Machine-learning estimates, not calculations

Within estimated r²SCAN+rVV10, P42/n Nb3Si(100) on P4/nmm BiOF(001) (remark: this method failed a lab check: work of separation) is found to have a work of separation W_sep of 1.36 J/m2. hexagonal Hf(10-10) on tetragonal W5Si3(100) was studied in estimated r²SCAN+rVV10, where its work of separation W_sep equals 3.6 J/m2. Within estimated r²SCAN+rVV10, hexagonal CdSe(10-10) on cubic BaS(100) is found to have a work of separation W_sep of 0.57 J/m2. Within estimated r²SCAN+rVV10, rhombohedral CuRhO2(10-14) on tetragonal Ba2ZnN2(110) is found to have a work of separation W_sep of 1.54 J/m2. Within estimated r²SCAN+rVV10, P63/mmc Zr(0001) on I-42d ZnGeAs2(101) (remark: this method failed a lab check: work of separation) is found to have a work of separation W_sep of 2.5 J/m2. C15 HfMo2(110) on hexagonal Ho(10-10) was studied in estimated r²SCAN+rVV10, where its work of separation W_sep equals 3.64 J/m2. Within estimated r²SCAN+rVV10, Au(001) on top of ZrO2(001) (baddeleyite structure) (remark: this method failed a lab check: a work of adhesion's change between two substrates) is found to have a work of separation W_sep of 0.86 J/m2. Within estimated r²SCAN+rVV10, Immm Ti3B4(001) on Fm-3m Fe3Si(100) is found to have a work of separation W_sep of 4.41 J/m2. orthorhombic YSi(001) on cubic CoAl(100) was studied in estimated r²SCAN+rVV10, where its work of separation W_sep equals 4.16 J/m2. CsCl-type TmTl(110) on C15 YNi2(100) was studied in estimated r²SCAN+rVV10, where its work of separation W_sep equals 2.59 J/m2. Within estimated r²SCAN+rVV10, Sn(100) on top of LiYF4(112) (scheelite structure) (remark: this method failed a lab check: a work of adhesion's change between two substrates) is found to have a work of separation W_sep of 0.28 J/m2. Within estimated r²SCAN+rVV10, cubic HfW2(111) on cubic KBr(110) (remark: this method failed a lab check: work of separation) is found to have a work of separation W_sep of 0.71 J/m2. cubic Fe(110) on orthorhombic Ti6Ge5(010) was studied in estimated r²SCAN+rVV10, where its work of separation W_sep equals 3.88 J/m2. tetragonal Zr5Te4(100) on monoclinic Pt3Si(10-1) was studied in estimated r²SCAN+rVV10, where its work of separation W_sep equals 1.68 J/m2. cubic Mg2Sn(111) on cubic SiC2N4(111) was studied in estimated r²SCAN+rVV10, where its work of separation W_sep equals 1.06 J/m2. Within estimated r²SCAN+rVV10, Ir(111) on top of YVO4(100) (zircon structure) (remark: this method failed a lab check: a work of adhesion's change between two substrates) is found to have a work of separation W_sep of 0.99 J/m2. Within estimated r²SCAN+rVV10, tetragonal SnO2(100) on cubic RuSi(100) is found to have a work of separation W_sep of 1.9 J/m2. Pmc21 AlGaN2(010) [wurtzite (10-10)] on Pnma Ca2GeO4(010) was studied in estimated r²SCAN+rVV10, where its work of separation W_sep equals 1.43 J/m2. Within estimated r²SCAN+rVV10, Im-3m K(110) on Pm-3n Nb3Ge(111) is found to have a work of separation W_sep of 0.87 J/m2. R-3m CdCl2(0001) on R-3m KDyS2(0001) was studied in estimated r²SCAN+rVV10, where its work of separation W_sep equals 0.23 J/m2. tetragonal Hf3Ge2(100) on orthorhombic Ca2Ge(100) was studied in estimated r²SCAN+rVV10 (remark: this method failed a lab check: work of separation), where its work of separation W_sep equals 1.74 J/m2. tetragonal Zr5Te4(110) on cubic SiGe(110) was studied in estimated r²SCAN+rVV10 (remark: this method failed a lab check: work of separation), where its work of separation W_sep equals 1.17 J/m2. hexagonal Zr5Al3C(10-11) on orthorhombic CaCl2(110) was studied in estimated r²SCAN+rVV10 (remark: this method failed a lab check: work of separation), where its work of separation W_sep equals 0.84 J/m2. Within estimated r²SCAN+rVV10, hexagonal YCuO2(11-22) on rhombohedral CuGaO2(01-12) is found to have a work of separation W_sep of 1.17 J/m2. Within estimated r²SCAN+rVV10, P63/mmc ScTe(10-10) on P6/mmm NbB2(10-11) is found to have a work of separation W_sep of 1.24 J/m2. Within estimated r²SCAN+rVV10, hexagonal TaB2(0001) on cubic ZrB12(100) is found to have a work of separation W_sep of 4.95 J/m2. Within estimated r²SCAN+rVV10, cubic Nb3Ge(111) on cubic DyH2(111) is found to have a work of separation W_sep of 2.42 J/m2. Within estimated r²SCAN+rVV10, cubic AcH2(111) on cubic HoTl(110) is found to have a work of separation W_sep of 1.49 J/m2. Within estimated r²SCAN+rVV10, cubic ScF3(110) on cubic BaSnO3(110) is found to have a work of separation W_sep of 2.27 J/m2. Within estimated r²SCAN+rVV10, Sb(0001) on top of Mo2B(101) (CuAl2 structure) (remark: this method has passed no lab check, and failed one on pairs that react) is found to have a work of separation W_sep of 2.33 J/m2. Within estimated r²SCAN+rVV10, bcc V(100) on β′-NbRu(110) is found to have a work of separation W_sep of 4.91 J/m2. bcc Nb(111) on hexagonal MoTe2(0001) was studied in estimated r²SCAN+rVV10 (remark: this method failed a lab check: work of separation), where its work of separation W_sep equals 1.31 J/m2.